Surrogate-model predictions

Within ML-r²SCAN+rVV10, P63/mmc Nb2AlC(0001) on P63/mmc Nd(0001) is found to have an ideal work of separation of 3.06 J m⁻².